ML estimates for materials that may not exist (not simulated directly)

Fe3Si5B (Cmcm) by ML-DFT (r2SCAN) => magnetisation 0.007 T
Ni2Pd9VSe2 (P4/mmm) by ML-DFT (r2SCAN) => magnetisation 0.029 T
trigonal TlMn3S6 (P-3m1) by ML-r²SCAN+rVV10 => magnetisation 0.562 T
LiK3Np2O6 (C2/m) by ML-r²SCAN+rVV10 => magnetisation 0.277 T